Surrogate-model predictions

ML-r²SCAN+rVV10 run on I4/mcm Cr5B3(112) on Cmcm ScSi(001) finished: separation work = 3.5 J m⁻²
ML-r²SCAN+rVV10 run on Pnma AlO2H(100) on F-43m GaSb(110) finished: separation work = 0.2 J m⁻²